compound	symmetry	system	functional	remark	result
copper titanium oxide (CuTi2O5)	Cmcm	for T = 300 K	ML-r2SCAN+U	-	lattice thermal conductivity without isotope scattering 6 W/m·K
Br2Cl9Cs4ISb2	P4/mmm	-	ML-HSEsol	-	estimated energy gap 0.4 eV
bcc vanadium	-	isolated Hf solute atom	ML-r2SCAN	-	heat of solution ΔH_sol from the pure element 0.9 eV
molybdenum	Im-3m	isolated Au solute atom	ML-r2SCAN	-	heat of solution ΔH_sol from the pure element 1.3 eV
amorphous silicon strontium titanium oxide (Sr/(Si+Sr+Ti) = 0.14, Ti/(Si+Sr+Ti) = 0.11)	-	-	ML-r2SCAN	a learned potential made the glass	static relative permittivity ε_r 6.2
Br21Cl3Cu4Sr8	Cmce	-	ML-r2SCAN and HSE06	-	high-frequency dielectric constant 3.7
a-Si–As–Sb–Se (17 at.% Si, 35 at.% As, 13 at.% Sb and 35 at.% Se)	-	-	ML-r2SCAN+rVV10	a learned potential made the glass	formation energy -0.1 eV atom⁻¹
PbHf0.25Sn0.75O3/LaSc0.75In0.25O3 on PbZr0.5Ti0.5O3(001)	-	-	an ML model of a dielectric-dependent hybrid + spin-orbit coupling	this method failed a lab check	band offset VBM(first layer) − VBM(second layer) 0.6 eV
AlGe3N5	Cm	-	ML-r2SCAN	-	m_h 1.5 m_0
magnesium zirconium selenide (Mg2ZrSe4)	Cmmm	(010) slab	ML-r2SCAN+rVV10	-	ionisation energy 6.0 eV
Ba3Sn2As4	P21/c	-	ML-r2SCAN+rVV10	-	incompressibility 40 GPa
rubidium hafnium nitride (RbHf5N6)	R-3m	-	ML-r2SCAN	-	formation energy from the elements -1.7 eV atom⁻¹
yttrium tin selenide (Y4SnSe2)	Cmcm	(023) slab	ML-r2SCAN+rVV10	-	workfunction 3.2 eV
intermetallic Ti3Cu	P6_3/mmc	-	ML-r2SCAN	-	intrinsic resistivity at 300 K 77 uOhm cm
amorphous NBO4/4H-SiC gate stack	-	-	ML-r2SCAN with hybrid band edges	a learned potential made the glass; this method failed a lab check	conduction band offset (CBO, barrier for electrons) 2.2 eV
Ni3N(0001) on a CdTe(111)A substrate, coincidence cell 3	-	-	ML-r2SCAN+rVV10	this method failed a lab check	work per unit area to separate the interface into two free surfaces 1.8 J m-2